A fitted model's guesses for materials that may not exist (not first-principles results).

compound	symmetry	case	theory	remark	result
rubidium niobate	R-3, no. 148	-	ML-r²SCAN	-	direction-averaged coefficient of linear thermal expansion (CLTE) at 300 K 13 ×10⁻⁶ K⁻¹
Mg7Sn3	C2/m	(510) surface	ML-BEEF-vdW, on RPBE's structures	-	E<sub>ads</sub>(S) from BEEF-vdW -1.9 eV
SrAu2F12	P1	-	ML-r²SCAN+rVV10	-	predicted band-gap energy 2.5 eV
Nb<sub>2</sub>TaC<sub>3</sub>	Immm, no. 71	(130) facet	an ML model of the study of adsorption in HSE06+D4 (starting from r²SCAN's structures)	-	adsorption energy ΔE_H calculated with HSE06+D4 0.1 eV
Mn<sub>3</sub>SiO<sub>4</sub>F<sub>2</sub>	Pnma, no. 62	-	ML-r²SCAN+U	-	bulk modulus B 114 GPa
K<sub>2</sub>Na<sub>2</sub>Nd<sub>4</sub>Nb<sub>2</sub>VO<sub>15</sub>	P-1, no. 2	migration of the K vacancy, ion charge: 3, path: the easiest	ML-HSE06 on a learned potential's paths	-	diffusion barrier 0.9 eV
U4Ti2In2O17	R3m	In and Ti on each other's sites, charge: 0	ML-r²SCAN	-	ΔE for site exchange of a nearby atom pair 0.6 eV
GaAs0.3125Sb0.6875/AlSb on In0.25Ga0.75As(001)	-	-	ML-HSE06 + SOC	this method failed a lab check	valence band offset (GaAs<sub>0.3125</sub>Sb<sub>0.6875</sub> relative to AlSb) 0.2 eV
K<sub>4</sub>Bi<sub>3</sub>SbO<sub>12</sub>	R-3, no. 148	Ba<sub>K</sub> center	ML-r²SCAN with HSE06 band edges	further charges may be stable	E(1+/0) - E<sub>VBM</sub> 2.6 eV
ErScAg<sub>2</sub>W<sub>4</sub>S<sub>8</sub>O<sub>8</sub>	P-3m1, no. 164	-	ML-r²SCAN	-	bulk modulus B 52 GPa
In<sub>2</sub>Ga<sub>3</sub>N<sub>5</sub>	Pna2<sub>1</sub>, no. 33	N<sub>i</sub> center	ML-DD-RSH-CAM	further charges may be stable	E(0/1-) - E<sub>VBM</sub> 2.2 eV
Sc<sub>0.55</sub>Si<sub>0.25</sub>Zr<sub>0.2</sub>O<sub>1.72</sub> glass	-	-	ML-r²SCAN+rVV10	a learned potential made the glass	density (d) 3.8 g cm⁻³